crystal & symmetry & system & theory & remark & trap level E$_t$ − E$_v$ (0/+1) [eV] \\
\hline
GaAlO$_3$ (gallium aluminum oxide) & No. 155 & O-site N (N$_\text{O}$) & ML-r2SCAN with HSE06 band edges & further charges may be stable & 1.49 \\